Within ML-r2SCAN+rVV10, cubic LaZn(110) deposited on orthorhombic MoO3(100) (remark: this method failed a lab check) is found to have a work of separation of 3.43 J/m2. Fm-3m NaCl(110) on Pm-3m Mg3NF3(100) was studied in ML-r2SCAN+rVV10 (remark: this method failed a lab check), where its work of separation equals 0.45 J/m2. Within ML-r2SCAN+rVV10, rhombohedral NiCl2(0001) deposited on tetragonal TiAl(101) (remark: this method failed a lab check) is found to have a work of separation of 0.69 J/m2. Within ML-r2SCAN+rVV10, tetragonal Sr2Nb5O9(001) deposited on tetragonal La2Pd2O5(100) (remark: this method failed a lab check) is found to have a work of separation of 1.82 J/m2. tetragonal WSi2(110) deposited on cubic GaAs(110), lattice match 2 was studied in ML-r2SCAN+rVV10 (remark: this method failed a lab check), where its work of separation equals 1.60 J/m2. hexagonal LaGa2(0001) deposited on rhombohedral NaHoS2(0001) was studied in ML-r2SCAN+rVV10 (remark: this method failed a lab check), where its work of separation equals 0.91 J/m2. rhombohedral Ni3S2(01-12) deposited on cubic Ag(110) was studied in ML-r2SCAN+rVV10 (remark: this method failed a lab check), where its work of separation equals 1.74 J/m2. Within ML-r2SCAN+rVV10, tetragonal CaZnF4(112) deposited on tetragonal ZrO2(001) (remark: this method failed a lab check) is found to have a work of separation of 1.68 J/m2. hexagonal Ni3N(0001) deposited on tetragonal TlInTe2(211) was studied in ML-r2SCAN+rVV10 (remark: this method failed a lab check), where its work of separation equals 1.90 J/m2. Within ML-r2SCAN+rVV10, cubic KNiF3(100) deposited on rhombohedral LaCuO2(01-12) (remark: this method failed a lab check) is found to have a work of separation of 1.24 J/m2. tetragonal AlInP2(112) [zincblende (110)] deposited on rhombohedral BaTiF6(10-10) was studied in ML-r2SCAN+rVV10 (remark: this method failed a lab check), where its work of separation equals 0.52 J/m2. Fm-3m PbS(100) on Pnma Cs2S(100) was studied in ML-r2SCAN+rVV10 (remark: this method failed a lab check), where its work of separation equals 0.36 J/m2.